Machine-learning estimates, not calculations

We ran ML-predicted r2SCAN+rVV10 on P-31c Ti3O(10-10) on P-3m1 ZrTe2(0001) and found that its work of interfacial separation is 1.84 J/m².
We ran ML-predicted r2SCAN+rVV10 on TiNiSn(110) covered by HfSiO₄(100) and found that its work of interfacial separation is 1.66 J/m².
We ran ML-predicted r2SCAN+rVV10 on SrAg₅(112̄1) covered by Cu₃Sn(100) and found that its work of interfacial separation is 2.03 J/m².
When NiAl(110) covered by Cr₃C₂(101) is calculated with ML-predicted r2SCAN+rVV10, the work of interfacial separation is 3.81 J/m².